Estimates, from a fitted model

Each compound, then its ML-estimated formation enthalpy [eV/atom]
Dy₀.₂Th₀.₈C: -0.59
Li₅U (F-43m, #216): 0.08
U₃B: -0.20
AcI₃: -1.88
SrPuO₃ (Pnma, #62): -3.45
ThCu₂Te₂: -0.76
U₂InAu₂: -0.37
Hf₀.₀₄Th₀.₉₆C₀.₉₉: -0.64